Surrogate-model predictions

Q: What does ML-estimated r2SCAN+rVV10 give for Cu2SnS3(010) [Cc] with a LaFeO3(100) [Pnma] overlayer?
A: The interfacial work of separation is 1.2 J/m2.

Task: estimate the ML-estimated r2SCAN+rVV10 result for Pm-3m HoHg(100) on Fm-3m Pt(110).
Answer: interfacial work of separation 5.5 J/m2

Task: estimate the ML-estimated r2SCAN+rVV10 result for Pm-3m FeRh(110) on Pnma TiB(001).
Answer: interfacial work of separation 4.5 J/m2

Task: estimate the ML-estimated r2SCAN+rVV10 result for CaZnF4(101) [I41/a] with a PrCd(110) [Pm-3m] overlayer (remark: this method failed a lab check: work of separation).
Answer: interfacial work of separation 1.8 J/m2

Task: estimate the ML-estimated r2SCAN+rVV10 result for P4/mmm TiAl(110) on R-3m CaCN2(01-12) (remark: this method failed a lab check: work of separation).
Answer: interfacial work of separation 0.8 J/m2

Task: estimate the ML-estimated r2SCAN+rVV10 result for Zr5Te4(110) [I4/m] with a ScPd3(110) [Pm-3m] overlayer.
Answer: interfacial work of separation 2.2 J/m2

Q: What does ML-estimated r2SCAN+rVV10 give for Bi2Al4O9(100) [Pbam] with a Fe(110) [Im-3m] overlayer (remark: this method failed a lab check: work of separation)?
A: The interfacial work of separation is 0.4 J/m2.

Task: estimate the ML-estimated r2SCAN+rVV10 result for NdTe(100) [Fm-3m] with a TiAlN2(001) [P4/mmm] [rock salt (100)] overlayer.
Answer: interfacial work of separation 1.1 J/m2

Q: What does ML-estimated r2SCAN+rVV10 give for HfTe2(0001) [P-3m1] with a Co(0001) [P63/mmc] overlayer?
A: The interfacial work of separation is 0.9 J/m2.

Task: estimate the ML-estimated r2SCAN+rVV10 result for Cu3Sn(100) [Pmmn] with a TaSb2(20-1) [C2/m] overlayer.
Answer: interfacial work of separation 1.4 J/m2

Task: estimate the ML-estimated r2SCAN+rVV10 result for SrZrO3(100) [Pm-3m] with a ScNi2(110) [Fd-3m] overlayer (remark: this method failed a lab check: work of separation).
Answer: interfacial work of separation 2.5 J/m2

Q: What does ML-estimated r2SCAN+rVV10 give for FePt(101) [P4/mmm] with a Re(10-10) [P63/mmc] overlayer?
A: The interfacial work of separation is 4.8 J/m2.